Calculated results with some random noise added

crystal  space group  system  theory  remark  result
Hf1 O4 Zr1  Pc  $\mathrm{Mg_{Hf}}$-$\mathrm{Mg_{Hf}}$ complex, chemically ordered alloy  approximate DFT-HSE06  the host may rearrange around Mg_Hf–Mg_Hf(0); the host may rearrange around Mg_Hf–Mg_Hf(-2)  (0/2-) level relative to the valence band maximum 1.01 eV
β-Ga2O3  C2/m  Al on Ga's site next to F on O's site  approximate DFT-HSE06  -  binding energy E$_{b}$ (Fermi energy at mid-gap, > 0 is attractive) 0.17 eV
hexagonal La$_{2}$O$_{3}$  -  $\mathrm{F_{O}}$  approximate DFT-HSE06  -  (+/-) level relative to the valence band maximum 5.06 eV
α-Al$_{2}$O$_{3}$  -  $\mathrm{N_{O}}$-$\mathrm{Zr_{Al}}$ complex  approximate DFT-HSE06  N_O–Zr_Al(+4) may not be converged; the host may rearrange around N_O–Zr_Al(+4)  binding energy E$_{b}$ (($\mathrm{N_{O}}$–$\mathrm{Zr_{Al}}$) (q = +4) formed from $\mathrm{N_{O}}$ (q = +3) + $\mathrm{Zr_{Al}}$ (q = +1), > 0 is attractive) -0.29 eV
rutile SnO$_{2}$  P4$_{2}$/mnm  diffusion of Sn-site Mg via Sn vacancies, q=-6  approximate DFT-HSE06  r2SCAN's barrier changed by -0.51 eV from the smaller supercell to the larger, so it may not be converged in the cell's size; The guest and the vacancy have formal charges of one sign, so they may repel, and be kept together only by the definition; In r2SCAN a form with the empty site further from the guest, or the host further rearranged, lies up to 1.0 eV below the lowest compact form; In r2SCAN, at the lowest form, a mostly filled level lies 0.35 eV above the host's conduction edge, so with that method's gap the defect may not hold this charge there  migration barrier in all three dimensions 1.77 eV
Al1 As1  -  diffusion of Al-site B via Al vacancies, q=-3  approximate DFT-r2SCAN  The lowest form's or the saddle's largest moves, in the smaller cell and then in HSE06, add up to over 0.8 Å, so HSE06's value is less sure  migration barrier in all three dimensions 2.79 eV
4H-SiC  -  $\mathrm{B_{C}}$-$\mathrm{Ge_{Si}}$ complex  approximate DFT-HSE06  -  binding energy E$_{b}$ (($\mathrm{B_{C}}$–$\mathrm{Ge_{Si}}$) (q = -1) formed from $\mathrm{B_{C}}$ (q = -1) + $\mathrm{Ge_{Si}}$ (q = 0), > 0 is attractive) 0.46 eV
tetragonal SrTiO3  I4/mcm  Sc on Ti's site next to a vacancy of Sr  approximate DFT-HSE06  sensitive to the host's soft mode; the perfect host can distort, which the reference lacks; the host may rearrange around Sc_Ti–v_Sr(0); the host may rearrange around v_Sr(0)  binding energy E$_{b}$ (($\mathrm{Sc_{Ti}}$–$\mathrm{Vac_{Sr}}$) (q = 0) formed from $\mathrm{Sc_{Ti}}$ (q = -1) + $\mathrm{Vac_{Sr}}$ (q = 0) + h⁺, > 0 is attractive) 0.71 eV
low quartz (SiO$_{2}$)  -  $\mathrm{F_{O}}$-$\mathrm{Sn_{Si}}$ complex  approximate DFT-HSE06  the host may rearrange around F_O(0)  binding energy E$_{b}$ (($\mathrm{F_{O}}$–$\mathrm{Sn_{Si}}$) (q = 0) formed from $\mathrm{F_{O}}$ (q = 0) + $\mathrm{Sn_{Si}}$ (q = 0), > 0 is attractive) 1.76 eV
Ga1 In1 O4 Zn1  P2/m  $\mathrm{F_{O}}$-$\mathrm{N_{O}}$ complex, chemically ordered alloy  approximate DFT-HSE06  F_O–N_O(+4) may not be converged; N_O(+5) may not be converged  binding energy E$_{b}$ (Fermi energy at the valence band edge, > 0 is attractive) -3.28 eV
monoclinic HfO2  P21/c  C on O's site next to Lu on Hf's site  approximate DFT-HSE06  -  binding energy E$_{b}$ (Fermi energy at the conduction band edge, > 0 is attractive) -0.71 eV
cubic Sc$_{2}$O$_{3}$  -  $\mathrm{N_{O}}$  approximate DFT-HSE06  -  (0/-) level's depth below the conduction band minimum 3.78 eV
Ga1 P1  -  $\mathrm{S_{P}}$-$\mathrm{Vac_{P}}$ complex  approximate DFT-HSE06  the host may rearrange around S_P–v_P(0); S_P–v_P can rearrange into a lower defect; v_P can rearrange into a lower defect  binding energy E$_{b}$ (($\mathrm{S_{P}}$–$\mathrm{Vac_{P}}$) (q = 0) formed from $\mathrm{S_{P}}$ (q = +1) + $\mathrm{Vac_{P}}$ (q = -1), > 0 is attractive) 0.68 eV
rhombohedral LaAlO$_{3}$  R-3c  Mn hopping between interstitial positions, q=0, unpaired electrons: 1  approximate DFT-HSE06  -  barrier to migration in the [1 2 -1] direction 2.6 eV
anatase TiO$_{2}$  -  $\mathrm{F_{O}}$-$\mathrm{Vac_{Ti}}$ complex  approximate DFT-HSE06  the host may rearrange around F_O–v_Ti(+2); the host may rearrange around F_O–v_Ti(+1)  (2+/+) level relative to the valence band maximum 0.83 eV
Au  Fm-3m  Mn migration by the vacancy mechanism, fcc, on Au's site, paired with a vacancy of Au  approximate DFT-r2SCAN  -  migration barrier in all three dimensions 1.4 eV